Rough figures, taken from calculations and perturbed at random.

Going by approximate r²SCAN, the E(+3/+2) - E_VBM for C replacing O (CO) in alpha-aluminium oxide should be 1.39 eV.
The table lists the approximate r²SCAN E(0/−1) - E_VBM for Fe replacing Ga (FeGa) in wurtzite gallium mononitride (P6_3mc, hexagonal) as about 2.37 eV.
With the approximate PBE0 functional, the E(+1/0) - E_VBM for Si on Hf's site in HfO2 (Pca21) works out to about 1.13 eV.
Density functional theory with approximate r²SCAN puts the E(−1/−2) - E_VBM for Cd on Ga's site next to Cd on Ga's site in zinc-blende GaP (F-43m) at about 0.24 eV.
The table lists the approximate HSE06 E(+2/+1) - E_VBM for the complex formed by Fe replacing Ga and a Be interstitial (Fe_{Ga}–Be_{i}) in hexagonal gallium mononitride as about 1.19 eV.
In the case of the complex formed by Lu replacing Hf and Ti replacing Hf (LuHf–TiHf) in monoclinic hafnium dioxide (P2_1/c, monoclinic), the E(0/−1) - E_VBM from approximate PBE0 is 0.77 eV.
